Neural-network predictions for possibly hypothetical materials (not first-principles results).

We ran ML-DFT (r2SCAN) on tetragonal Al5Ru3NiO (space group P-4m2) and found that its ΔH_f is -1.05 eV/atom.
When trigonal GaMg2La3 (space group P3) is calculated with ML-DFT (r2SCAN), the modulus of elasticity in shear is 19.5 GPa.
We ran ML-r2SCAN+rVV10 on a film of Al (111) [Fm-3m] on C (100) [Fd-3m] (remark: this method failed a lab check) and found that its work of separation per unit area is 4.09 J/m².
We ran ML-DFT (r2SCAN) on an amorphous SiO2/HfO2 gate stack with 50% Tb–50% Ti oxide dipole layer (remark: a learned potential made the glass; this method failed a lab check; the HfO2 is largely crystalline) and found that its threshold voltage shift ΔV_th is -0.205 V.
When orthorhombic AuCa2As (space group Amm2) is calculated with ML-r2SCAN+rVV10, the ΔH_f is -1.08 eV/atom.
When cubic lanthana (La2O3) (space group Ia-3) is calculated with ML-r2SCAN, quasi-harmonic to first order, the α_V/3 at 300 K (r2SCAN) is 7.4 ×10⁻⁶ K⁻¹.
When a film of Ti5Se4 (100) [I4/m] on BiOI (001) [P4/nmm] is calculated with ML-r2SCAN+rVV10 (remark: this method failed a lab check), the work of separation per unit area is 0.21 J/m².
We ran ML-hybrid DFT (HSE06) on the (310) face of monoclinic Ag2Tl2P2Se6 (space group C2/m) (from the bulk band edges) and found that its IP is 5.64 eV.
When tetragonal CuRh2Sb (space group I4/mmm) is calculated with ML-DFT (r2SCAN), the free-carrier plasma frequency is 5.93 eV.
We ran ML-r2SCAN+rVV10 with HSE06 band edges on I-42d CdGeAs2(101) on P42/nmc HfO2(100), fit 2 and found that its valence band discontinuity ΔE_v (positive if higher in CdGeAs2) is 3.23 eV.
When rhombohedral RuInO3 (space group R32) is calculated with ML-DFT (r2SCAN), the ΔH_f is -1.31 eV/atom.
When orthorhombic AgPd2Ba3 (space group Pnma) is calculated with ML-DFT (r2SCAN), the free-carrier plasma frequency is 1.69 eV.
We ran an ML model of a dielectric-dependent hybrid+SOC on the Ba0.5Pb0.5Ti0.75Ge0.25O3/BaTi0.75Sn0.25O3 interface, (001) orientation, at the in-plane lattice constant of NdScO3 (remark: this method failed a lab check) and found that its valence band discontinuity ΔE_v (positive if higher in Ba0.5Pb0.5Ti0.75Ge0.25O3) is 0.73 eV.
When ZrSe2 monolayer on a PdBi2 electrode is calculated with ML-r2SCAN+rVV10 with HSE06 band edges (remark: this method failed a lab check), the Schottky barrier to the conduction band is 0.22 eV.
We ran ML-DFT (r2SCAN) on cubic W3Mg2O8 (space group P2_13) and found that its ΔH_f is -2.31 eV/atom.
We ran ML-DFT (r2SCAN) on hexagonal Si2Se3 (space group P6_3/m) and found that its isotopically pure average lattice thermal conductivity at 300 K (r2SCAN, BTE) is 1.88 W m⁻¹ K⁻¹.
When trigonal iron dioxide (FeO2) (space group P-3m1) is calculated with ML-r2SCAN+U+rVV10, the ΔH_f is -1.11 eV/atom.
We ran ML-DFT (r2SCAN) on the (021) surface of Ti3WC4 (space group Cmmm) and found that its E_surf is 1.63 J/m².
We ran ML-r2SCAN+rVV10 on the (110) face of orthorhombic ordered SiTe0.5S1.5 (space group P222_1) and found that its E_surf is 0.60 J/m².
We ran ML-DFT (r2SCAN) on NiSi deposited on Ge (110) and found that its interface energy E_int is 1.16 J/m².
When orthorhombic BiNiLaO4 (space group Pnma) is calculated with ML-hybrid DFT (HSE06), the electronic part of the relative permittivity (ε_el) is 4.70.
We ran ML-r2SCAN+rVV10 on MoSi2N4 monolayer on a TaN (100) electrode and found that its unrelaxed work of separation W_sep is 0.85 J/m².
When amorphous In49Sn22Ga21Zn8 oxide is calculated with ML-DFT (r2SCAN) (remark: a learned potential made the glass), the static dielectric constant ε_0 is 14.9.
When trigonal Be5MgSr3As6 (space group P31m) is calculated with ML-hybrid DFT (HSE06), the predicted energy gap is 1.18 eV.